ML estimates for real and hypothetical materials (not simulated directly).

With ML-DFT (r2SCAN), we obtain for Zr6ScInNi3Au2 (space group Imm2) an ε_2^inter(1 eV) of 42.4. Calculations on monoclinic Al₇Ga₆ (space group C2/m, No. 12) with ML-DFT (r2SCAN) yield an ε_2^inter(1 eV) of 94. Calculations on monoclinic Ir₂Sc₃Y₂ (space group C2/m, No. 12) with ML-DFT (r2SCAN) yield an ε_2^inter(1 eV) of 31.3. With ML-DFT (r2SCAN), we obtain for tetragonal Ga₂RuV₄Sc (space group P4/mmm, No. 123) an ε_2^inter(1 eV) of 35.3. Calculations on Co2Ga2Ge (space group P-3m1) with ML-DFT (r2SCAN) yield an ε_2^inter(1 eV) of 16.7. With ML-DFT (r2SCAN), we obtain for orthorhombic SnIn₃La₈ (space group Pmmn, No. 59) an ε_2^inter(1 eV) of 39.9. Calculations on trigonal Ag₉Sc₂Dy₂SrBa (space group P-3m1, No. 164) with ML-DFT (r2SCAN) yield an ε_2^inter(1 eV) of 30.0. With ML-DFT (r2SCAN), we obtain for orthorhombic Au₃Mg₂Ca (space group Pbam, No. 55) an ε_2^inter(1 eV) of 37.6. Calculations on rhombohedral Ir₃CrFe (space group R3m, No. 160) with ML-DFT (r2SCAN) yield an ε_2^inter(1 eV) of 63. Calculations on cubic NbRhCr₄ (space group F-43m, No. 216) with ML-DFT (r2SCAN) yield an ε_2^inter(1 eV) of 60. Calculations on cubic GaInCa₂ (space group Fm-3m, No. 225) with ML-DFT (r2SCAN) yield an ε_2^inter(1 eV) of 14.5. Calculations on monoclinic ZnLaCa (space group C2/m, No. 12) with ML-DFT (r2SCAN) yield an ε_2^inter(1 eV) of 37.5. With ML-DFT (r2SCAN), we obtain for SrEuGaPd10Pt15 (space group Amm2) an ε_2^inter(1 eV) of 49.9. Calculations on monoclinic CuZr₃B₂ (space group C2/m, No. 12) with ML-DFT (r2SCAN) yield an ε_2^inter(1 eV) of 35.5. Calculations on tetragonal CuPtYSi₂ (space group I-4m2, No. 119) with ML-DFT (r2SCAN) yield an ε_2^inter(1 eV) of 25.7. With ML-DFT (r2SCAN), we obtain for hexagonal Bi₃Zr₅S (space group P6₃/mcm, No. 193) an ε_2^inter(1 eV) of 37.7. Calculations on orthorhombic CuInZn₂ (space group Cmcm, No. 63) with ML-DFT (r2SCAN) yield an ε_2^inter(1 eV) of 59. Calculations on trigonal RhRuIn₂Al₂Sc₆ (space group P-3m1, No. 164) with ML-DFT (r2SCAN) yield an ε_2^inter(1 eV) of 32.4. With ML-DFT (r2SCAN), we obtain for monoclinic Ru₂Ag₃Y₂ (space group C2/m, No. 12) an ε_2^inter(1 eV) of 36.6. With ML-r²SCAN+U, we obtain for SrEu2Cu2O6 (space group R3) an ε_2^inter(1 eV) of 3.50. With ML-DFT (r2SCAN), we obtain for tetragonal ZnNiZr₂ (space group P4/mmm, No. 123) an ε_2^inter(1 eV) of 37.2. With ML-DFT (r2SCAN), we obtain for HfRh6Ga4 (space group P-6m2) an ε_2^inter(1 eV) of 38.4. With ML-DFT (r2SCAN), we obtain for orthorhombic YTaIn₅Ge₃Rh₃ (space group Cmmm, No. 65) an ε_2^inter(1 eV) of 31.2. With ML-DFT (r2SCAN), we obtain for orthorhombic GaAu₅Ca₆ (space group Immm, No. 71) an ε_2^inter(1 eV) of 15.4. With ML-DFT (r2SCAN), we obtain for Y3Bi2As (space group I4/mmm) an ε_2^inter(1 eV) of 9.8. With ML-DFT (r2SCAN), we obtain for Al2Zn5Cu6Ag2Pd10 (space group I-4m2) an ε_2^inter(1 eV) of 27.7. Calculations on trigonal Pt₃In₂Ta₃ (space group P3m1, No. 156) with ML-DFT (r2SCAN) yield an ε_2^inter(1 eV) of 29.6. Calculations on tetragonal Au₄Mg₂YDy (space group P4/mmm, No. 123) with ML-DFT (r2SCAN) yield an ε_2^inter(1 eV) of 19.1. Calculations on tetragonal PdCoYGe₂ (space group I-4m2, No. 119) with ML-DFT (r2SCAN) yield an ε_2^inter(1 eV) of 27.9. Calculations on SrAl6Zn3Sb4Ru (space group P1) with ML-DFT (r2SCAN) yield an ε_2^inter(1 eV) of 15.3. Calculations on Ti5Ge3N (space group P63/mcm) with ML-DFT (r2SCAN) yield an ε_2^inter(1 eV) of 27.9. With ML-DFT (r2SCAN), we obtain for Ir2Zn5Fe (space group Immm) an ε_2^inter(1 eV) of 37.2.